Rough figures, taken from calculations and perturbed at random.

The electron barrier from the lower sheet into the upper that approximate r²SCAN+rVV10 with HSE06 band edges assigns to a lanthanum oxychloride/tin diselenide van der Waals heterostructure is about 3.08 eV.
Applied to vacancy-mediated Ge diffusion on the Ta sublattice in bcc tantalum metal (Im-3m), approximate r2SCAN gives the solute-vacancy binding energy (positive if they attract) as 0.52 eV.
The approximate HSE06 prediction for the metastable transition level below conduction band (-2/-3) of a Ta–Ga defect pair (TaHf–GaHf) in ordered Hf<sub>0.5</sub>Zr<sub>0.5</sub>O<sub>2</sub> (Pc, compositionally ordered alloy) is about 0.00 eV.
The shift of the electron barrier obtained with approximate r²SCAN (VASP, relaxed, spin orbit: False) for the Sb-doped a-Ti<sub>0.50</sub>(Si,Ge)0.50/Si<sub>0.5</sub>Ge<sub>0.5</sub> contact (sample 3, dopant on Ge site 4 in plane 4, with 3 Ge and 1 Si neighbors) is -0.65 eV.
The approximate dielectric-dependent hybrid+SOC prediction for the electron barrier from the first layer into the second of the interface of β-Ga<sub>2</sub>O<sub>3</sub> with β-(Al<sub>x</sub>Ga<sub>1−x</sub>)<sub>2</sub>O<sub>3</sub> (x = 0.125) grown on β-Al<sub>0.75</sub>Ga<sub>1.25</sub>O<sub>3</sub>(−201) is about -0.07 eV.
Note that the approximate HSE06+SOC hole barrier from the first layer into the second for the interface of AlAs<sub>1−x</sub>P<sub>x</sub> (x = 0.1875) with In<sub>x</sub>Ga<sub>1−x</sub>P (x = 0.4375) grown on GaAs(001) is about -0.16 eV.
